ML estimates for real and hypothetical materials (not simulated directly):

Compound  Space group  System  Theory  Remark  Result
TiAl3/Ga2AsP(110) stack  -  -  ML-r²SCAN with HSE06 band edges  this method failed a lab check  electron barrier 0.89 eV
SrSnO3/LaxY1−xScO3 (x = 0.5), strained to Ba0.5Pb0.5TiO3 (001)  -  -  an ML model of a dielectric-dependent hybrid+SOC  this method failed a lab check  hole barrier from the first layer into the second -0.82 eV
AgSbAs  Pnma, #62  V_As^{0} defect, under arsenic-rich conditions  ML-r2SCAN  -  formation energy 0.92 eV
InxGa1−xAs (x = 0.375)/AlAs1−xSbx (x = 0.1875), strained to GaAs (001)  -  -  ML-HSE06+SOC  this method failed a lab check  hole barrier from the first layer into the second 0.32 eV
LiSrBiMoO6  Pna2_1, #33  -  ML-r2SCAN  -  shear modulus 21.4 GPa
CdGaON  P3m1, #156  temperature: 300  ML-r2SCAN  -  mean lattice thermal conductivity with one isotope of each element at 300 K by the Boltzmann equation in r2SCAN 31.3 W/(m K)
V18Si5H5I12  C2/c, #15  -  ML-r2SCAN  -  formation energy -0.56 eV/atom
Ca2SbN6  P4_2/mnm, #136  -  ML-HSE06  -  estimated band gap 0.00 eV